## orthorhombic HfO₂ (hafnium oxide) (Pca2₁), Pd substituting for Hf (Pd_Hf)
ML-HSE06 results
remark: further charges may be stable
E(0/-1) - E_VBM: 1.81 eV

## monoclinic Er₂Zn₅Au₅ (C2/m), (101) slab
ML-RPBE results
E_surf: 0.86 J m⁻²

## monoclinic Rb₃Li₆Gd₄B₇O₂₁ (P2₁/c)
ML-r2SCAN results
m_h*: 8.2 m0

## monoclinic Sr₂Ag₆GaMg (C2/m)
ML-r2SCAN results
heat of formation: -0.19 eV/atom

## β-Al₀.₅In₀.₂₅Ga₁.₂₅O₃/β-(AlₓGa₁₋ₓ)₂O₃ (x = 0.75) heterojunction, coherently strained to (2̄01)-oriented β-Al₀.₅In₀.₅GaO₃
an ML model of a dielectric-dependent hybrid+SOC results
remark: this method failed a lab check
CBM of β-Al₁.₅Ga₀.₅O₃ relative to β-Al₀.₅In₀.₂₅Ga₁.₂₅O₃: 0.81 eV

## rhombohedral LiSbF₆ (lithium hexafluoroantimonate) (R3̄)
ML-r2SCAN results
static dielectric constant: 4.90

## Sr0.5Ca0.5Hf0.5Sn0.5O3/CaHfO3 on LaScO3(001)
an ML model of a dielectric-dependent hybrid+SOC results
remark: this method failed a lab check
VBM of Sr₀.₅Ca₀.₅Hf₀.₅Sn₀.₅O₃ relative to CaHfO₃: -0.26 eV

## Al(110) contact to ML phosphorene
ML-r²SCAN+rVV10 with HSE06 band edges results
remark: this method failed a lab check
n-type Schottky barrier height: 0.38 eV

## glassy Ga₀.₀₉As₀.₀₈S₀.₈₃
an ML model of a learned potential results
mass density: 2.40 g/cm³

## amorphous Ti53Ge27La20 oxide
ML-r²SCAN+rVV10 results
remark: a learned potential made the glass
formation energy: -2.99 eV/atom

## a-SiO₂/a-HfO₂ interface with Ag–Rb oxide interlayer (cation ratio 50:50)
ML-r2SCAN results
remark: a learned potential made the glass; this method failed a lab check; the HfO2 is largely crystalline
ΔV_T: -1.546 V

## monoclinic SrMg₃Ni₄(SO₄)₈ (C2), (001) slab
ML-PBEsol results
E_surf: 0.55 J m⁻²

## bilayer NbAgP2S6
ML-r²SCAN+rVV10 results
remark: this method failed a lab check
work of adhesion: 0.254 J m⁻²

## monoclinic FeScO₃ (C2/m), (100) slab, from the bulk band edges
ML-r2SCAN results
E_vac − E_VBM: 6.00 eV

## monoclinic FrNiCl₃ (P2₁)
ML-r²SCAN+U+rVV10 results
electron band mass: 21.5 m0

## La8PdCu2 (C2/m)
ML-r2SCAN results
heat of formation: -0.18 eV/atom